Values estimated by a neural network:

Calculations on monoclinic Sr$_4$PdAg in C2/c, monoclinic with ML-r2SCAN (remark: without LO-TO splitting) yield a highest optical phonon frequency at Γ of 138 1/cm. Calculations on orthorhombic CuMoTeO$_6$ in P2$_1$2$_1$2, orthorhombic with ML-r2SCAN+U (remark: without LO-TO splitting) yield a highest optical phonon frequency at Γ of 953 1/cm.